Estimates, from a fitted model

For each compound: ML-estimated highest phonon frequency [THz]; ML-estimated Debye temperature Θ_D [K]; ML-estimated melting point [K]
Gd3YO6 is 18.2 390 2500
AgAlSi3O8 is 36.4 471 1400
Cs2AgBiF6 is 13.2 201 950
GdCaI is 4.76 165 1400
CuSb2S4 is 10.4 212 780
CsP is 12.9 144 910
KYS2O8 is 36.3 377 1100
CaIr0.82Sn0.18O3 is 20.8 399 1700
FeCoAs is 9.39 343 1200
ordered Al0.5Ga0.5F3 is 20.5 518 1200
K3AsO8 is 26.3 301 820
Ca2BiNbO6 is 23.3 405 1800
Sn3IO4F3 is 25.2 244 1100
CaZr4P6 is 11.5 418 2100
Ba5Zr2N6 is 19.8 258 1600
HgTe3Pb3O10 is 21.0 193 1000